Surrogate-model predictions

ML-predicted HSE gives Ca on In's site next to interstitial Mn in InGaZnO4 (space group P2/m) (an ordered alloy) a binding energy (positive if they attract) (Ca_In(-1) + Mn_i(+4) → Ca_In–Mn_i(+3)) of 2.01 eV.

ML-predicted HSE predicts that Li in an interstitial position neighboring N in an interstitial position in diamond cubic elemental silicon has a binding energy (positive if they attract) (Li_i(+1) + N_i(-1) → Li_i–N_i(0)) of 1.37 eV.

ML-predicted HSE gives a Te substitutional on S neighboring a Ti substitutional on W in tungstenite (tungsten(IV) sulfide) (space group No. 194) a binding energy (positive if they attract) (between neutral defects) of 0.28 eV.

ML-predicted HSE gives Na on Ge's site next to a vacancy of Ge in rutile GeO2 (space group P42/mnm) a binding energy (positive if they attract) (Na_Ge(-3) + v_Ge(-2) → Na_Ge–v_Ge(-5)) of -0.52 eV.

ML-HSE gives a C substitutional on La neighboring a Si substitutional on La in A-lanthanum sesquioxide a binding energy (positive if they attract) (C_La(-5) + Si_La(+1) → C_La–Si_La(-4)) of 1.27 eV.

ML-predicted HSE gives a Ta substitutional on In neighboring a Ti substitutional on In in bixbyite diindium trioxide (space group No. 206) a binding energy (positive if they attract) (Fermi level at mid-gap) of -0.51 eV.

estimated HSE predicts that a B substitutional on Ga neighboring a Si substitutional on Sb in gallium(III) antimonide-I has a binding energy (positive if they attract) (Fermi level at mid-gap) of -0.13 eV.

ML-predicted HSE gives a substitutional S impurity neighboring Li in an interstitial position in diamond-cubic germanium (space group No. 227) a binding energy (positive if they attract) (Fermi level at the valence band's top) of -0.13 eV.

ML-estimated HSE gives a Cu substitutional on Zr neighboring an O vacancy in monoclinic zirconium(IV) oxide a binding energy (positive if they attract) (Cu_Zr(0) + v_O(+2) → Cu_Zr–v_O(+2)) of 1.21 eV.

estimated HSE gives S on N's site next to interstitial Mn in wurtzite GaN (space group P63mc) a binding energy (positive if they attract) (S_N(+1) + Mn_i(+1) → S_N–Mn_i(+2)) of -0.64 eV.

ML-predicted HSE predicts that a C substitutional on O neighboring F in an interstitial position in alpha-aluminum(III) oxide (space group No. 167) has a binding energy (positive if they attract) (C_O(+2) + F_i(-1) → C_O–F_i(+1)) of 3.1 eV.

surrogate HSE predicts that a Ba substitutional on Mg neighboring a Ga substitutional on Mg in rocksalt magnesium monoxide has a binding energy (positive if they attract) (Ba_Mg(0) + Ga_Mg(-1) → Ba_Mg–Ga_Mg(-1)) of 0.29 eV.

ML-estimated HSE predicts that a Fe substitutional on B neighboring a Mg substitutional on B in cubic boron monoarsenide (space group No. 216) has a binding energy (positive if they attract) (between neutral defects) of 1.86 eV.

estimated HSE predicts that an As substitutional on N neighboring a Ga substitutional on Al in wurtzite aluminium nitride has a binding energy (positive if they attract) (As_N(+3) + Ga_Al(0) → As_N–Ga_Al(+3)) of 0.4 eV.

surrogate HSE predicts that a Hf substitutional on Si neighboring an Y substitutional on Si in quartz (silicon(IV) oxide) (space group No. 154) has a binding energy (positive if they attract) (Fermi level at mid-gap) of -0.07 eV.

ML-HSE gives a Nb substitutional on Si neighboring a vanadium substitutional on Si in 4H-carborundum a binding energy (positive if they attract) (Nb_Si(-1) + vanadium_Si(-1) → Nb_Si–vanadium_Si(-2)) of -0.03 eV.

surrogate HSE predicts that a Ca substitutional on Zr neighboring an O vacancy in ordered Hf0.5Zr0.5O2 (space group No. 7) (chemically ordered alloy) has a binding energy (positive if they attract) (Ca_Zr(-2) + v_O(+2) → Ca_Zr–v_O(0)) of 1.41 eV.

estimated HSE predicts that an Al substitutional on In neighboring Li in an interstitial position in ZB indium monophosphide has a binding energy (positive if they attract) (between neutral defects) of -0.06 eV.

surrogate HSE predicts that a Lu substitutional on Hf neighboring a Mo substitutional on Hf in baddeleyite-type hafnium(IV) oxide has a binding energy (positive if they attract) (between neutral defects) of 3.05 eV.

ML-estimated HSE predicts that an As substitutional on Te neighboring vanadium in an interstitial position in zincblende cadmium(II) telluride (space group No. 216) has a binding energy (positive if they attract) (As_Te(-1) + vanadium_i(+1) → As_Te–vanadium_i(0)) of 0.69 eV.

ML-HSE gives a C substitutional on B neighboring Li in an interstitial position in h-boron nitride (space group No. 194) a binding energy (positive if they attract) (between neutral defects) of 1.91 eV.

ML-predicted HSE predicts that a F substitutional on As neighboring Fe in an interstitial position in zincblende aluminium arsenide has a binding energy (positive if they attract) (between neutral defects) of 1 eV.

ML-predicted HSE gives a N substitutional on O neighboring a Re substitutional on Sc in cubic scandium sesquioxide a binding energy (positive if they attract) (N_O(-1) + Re_Sc(0) → N_O–Re_Sc(-1)) of 0.61 eV.

ML-HSE gives a Li substitutional on Mo neighboring Li in an interstitial position in 2H-moly disulfide (space group No. 194) a binding energy (positive if they attract) (Li_Mo(-2) + Li_i(+1) → Li_Mo–Li_i(-1)) of 1.29 eV.

ML-estimated HSE predicts that a Sn substitutional on Al neighboring a La vacancy in rhombohedral lanthanum aluminium oxide has a binding energy (positive if they attract) (Sn_Al(+1) + v_La(0) → Sn_Al–v_La(+1)) of 0.28 eV.

ML-predicted HSE gives a Sn substitutional on Si neighboring a N vacancy in beta-trisilicon tetranitride (space group No. 176) a binding energy (positive if they attract) (between neutral defects) of 1.97 eV.

surrogate HSE predicts that Al on Ti's site next to Si on Ti's site in anatase TiO2 (space group I41/amd) has a binding energy (positive if they attract) (Al_Ti(-1) + Si_Ti(0) → Al_Ti–Si_Ti(-1)) of 0.19 eV.

ML-estimated HSE predicts that a Be substitutional on Zr neighboring a C substitutional on O in zircon (ZrSiO4) has a binding energy (positive if they attract) (Be_Zr(-2) + C_O(0) → Be_Zr–C_O(-2)) of 0.75 eV.

ML-HSE gives a substitutional B impurity neighboring Cr in an interstitial position in carbon (space group No. 227) a binding energy (positive if they attract) (between neutral defects) of 5.6 eV.

surrogate HSE predicts that a Cl substitutional on O neighboring a P substitutional on O in fluorite ceric oxide has a binding energy (positive if they attract) (between neutral defects) of 1.97 eV.

surrogate HSE predicts that a Be substitutional on Ga neighboring a P substitutional on O in β-gallium sesquioxide has a binding energy (positive if they attract) (Be_Ga(-1) + P_O(+1) → Be_Ga–P_O(0)) of 0.77 eV.

ML-estimated HSE predicts that La on Hf's site next to Re on Hf's site in HfSiO4 (space group I41/amd) has a binding energy (positive if they attract) (La_Hf(-1) + Re_Hf(-1) → La_Hf–Re_Hf(-2)) of -0.08 eV.